{"compound": "Hf10Si25Sb47Te18 glass (at.%)", "method": "ML-r2SCAN+rVV10", "remark": "a learned potential made the glass", "dens. [g/cc]": 5.9}
{"compound": "amorphous Al28Sb17Se55", "method": "ML-r2SCAN+D3", "remark": "a learned potential made the glass", "formation energy E_f [eV atom⁻¹]": -0.6}
{"compound": "La0.47Si0.43Al0.1O1.52N0.13 glass", "method": "an ML model of a learned potential", "dens. [g/cc]": 4.6}
{"compound": "trigonal Lu2CI2 (0001) surface", "space_group": "P-3m1, trigonal", "method": "ML-r2SCAN+rVV10", "surface formation energy [J m⁻²]": 0.1}
{"compound": "glassy Co71Zr19Cr10 (at.%)", "method": "ML-r2SCAN meta-GGA", "remark": "a learned potential made the glass", "ΔEf [eV atom⁻¹]": 0.1}
{"compound": "VIr3(100) (Pm-3m)/ZnSiN2(010) (Pna21)", "method": "ML-r2SCAN+rVV10 with HSE06 band edges", "remark": "this method failed a lab check", "electron barrier height [eV]": 2.3}
{"compound": "In51N10H39 glass (at.%, 2.288 g/cc)", "method": "ML-r2SCAN+rVV10", "remark": "a learned potential made the glass", "ΔEf [eV atom⁻¹]": 0.0}
{"compound": "F-43m CdSe(110) on Fm-3m CeO2(111)", "method": "ML-r2SCAN+rVV10", "remark": "this method failed a lab check", "interfacial work of separation [J m⁻²]": 0.5}
{"compound": "Ga24Ge50S26 glass (at.%)", "method": "ML-r2SCAN with HSE06's shift", "remark": "a learned potential made the glass; this method failed a lab check", "estimated optical gap E_opt from Tauc extrapolation [eV]": 0.8}
{"compound": "orthorhombic AsNbTeO6", "space_group": "Ima2, orthorhombic", "system": "V_O[0] defect, oxygen-rich environment", "method": "ML-r2SCAN meta-GGA", "formation enthalpy [eV]": 2.8}
{"compound": "orthorhombic CsY3BeF12", "space_group": "Amm2, orthorhombic", "system": "Y_i defect", "method": "ML-HSE06 hybrid DFT", "remark": "further charges may be stable", "(0/+) CTL above the VBM [eV]": 8.1}
{"compound": "amorphous Ni38Si23In20Ir19 oxide", "method": "ML-r2SCAN+rVV10", "remark": "a learned potential made the glass", "Young modulus [GPa]": 90}
{"compound": "rhombohedral KBa3NbO6", "space_group": "R-3c, rhombohedral", "system": "temperature: 300 K", "method": "ML-r2SCAN meta-GGA", "isotopically pure lattice thermal conductivity [W m-1 K-1]": 2.9}
{"compound": "monoclinic Mg6In5Sb (22-1) surface", "space_group": "P2/m, monoclinic", "method": "ML-RPBE", "DFT-RPBE adsorption energy E_ads of H [eV]": 0.1}
{"compound": "WNi3", "space_group": "Pmmn", "method": "ML-r2SCAN meta-GGA", "estimated bandgap [eV]": 0.0}
{"compound": "Zr9B2As2PC", "space_group": "Cmmm", "system": "P and Zr on each other's sites, charge: 0", "method": "ML-r2SCAN meta-GGA", "total energy change on exchanging the positions of two nearby atoms [eV]": 5.2}
{"compound": "hexagonal Hf3BaRhAuAl3", "space_group": "P-6, hexagonal", "method": "ML-r2SCAN meta-GGA", "estimated bandgap [eV]": 0.0}
{"compound": "Zn0.25Cd0.3125Mg0.4375S/GaAsSb (Sb content 56.25%) heterojunction, pseudomorphic on ZnSe(001)", "method": "ML-HSE06+SOC", "remark": "this method failed a lab check", "band offset VBM(Zn0.25Cd0.3125Mg0.4375S) − VBM(GaAs0.4375Sb0.5625) [eV]": -2.5}
{"compound": "crystalline Hf3Ta deposited on a-Al2O3", "method": "ML-r2SCAN meta-GGA", "remark": "a learned potential made the glass; this method failed a lab check", "eWF [eV]": 3.7}
{"compound": "Tl2Ga3Te6", "space_group": "R-3m", "method": "ML-r2SCAN+rVV10", "shear modulus G [GPa]": 11}
{"compound": "SiGe (Ge content 71.875%)/SiGe (Ge content 59.375%) heterojunction, pseudomorphic on Si0.4375Ge0.5625(110)", "method": "ML-HSE06+SOC", "remark": "this method failed a lab check", "band offset VBM(Si0.28125Ge0.71875) − VBM(Si0.40625Ge0.59375) [eV]": 0.1}
{"compound": "monoclinic BaCu2F6", "space_group": "P21/m, monoclinic", "method": "ML-r2SCAN and HSE06", "εs": 8}
{"compound": "orthorhombic Ti5VIr6", "space_group": "Immm, orthorhombic", "method": "ML-r2SCAN meta-GGA", "bulk modulus B [GPa]": 246}
{"compound": "SiO2–Al2O3–La2O3–TiO2 glass (52.6 mol% SiO2, 17.3 mol% Al2O3, 10.9 mol% La2O3, 19.2 mol% TiO2)", "method": "an ML model of a learned potential", "dens. [g/cc]": 3.4}